Machine-learning estimates, not calculations

Crystal, Symmetry, Case, Theory, Result
orthorhombic hafnium oxide, "Pca2₁, No. 29", complex formed by Ag replacing Hf and Ta replacing Hf, ML-predicted HSE06 hybrid DFT, pair binding energy (energy cost of separating the pair) for Ag_Hf³⁻ + Ta_Hf⁰ ⇌ (Ag_Hf–Ta_Hf)³⁻ 0.23 eV
InGaZnO4, P2/m, "F on O's site next to Sr on Zn's site, an ordered alloy", ML-HSE06 hybrid DFT, pair binding energy (energy cost of separating the pair) for neutral defects 0.28 eV
silicon-I, -, complex formed by substitutional Pd and substitutional S, ML-predicted HSE06 hybrid DFT, pair binding energy (energy cost of separating the pair) for Pd_Si⁰ + S_Si⁺ ⇌ (Pd_Si–S_Si)⁺ 1.54 eV
α-Al2O3, R-3c, S on O's site next to interstitial O, surrogate HSE06 hybrid DFT, pair binding energy (energy cost of separating the pair) for S_O²⁺ + Oᵢ⁺ ⇌ (S_O–Oᵢ)³⁺ 1.96 eV
monoclinic gallium oxide, -, complex formed by Ti replacing Ga and the F interstitial, ML-estimated HSE06 hybrid DFT, pair binding energy (energy cost of separating the pair) for neutral defects 2.99 eV
wurtzite gallium nitride, -, complex formed by the H interstitial and the vanadium interstitial, ML-predicted HSE06 hybrid DFT, pair binding energy (energy cost of separating the pair) for Hᵢ⁺ + vanadiumᵢ⁺ ⇌ (Hᵢ–vanadiumᵢ)²⁺ 0.66 eV
monoclinic ordered Hf₀.₅Zr₀.₅O₂, "Pc, No. 7", "complex formed by Be replacing Zr and the Cu interstitial, alloy with ordered site occupancy", ML-HSE06 hybrid DFT, pair binding energy (energy cost of separating the pair) for Be_Zr²⁻ + Cuᵢ⁻ ⇌ (Be_Zr–Cuᵢ)³⁻ 0.63 eV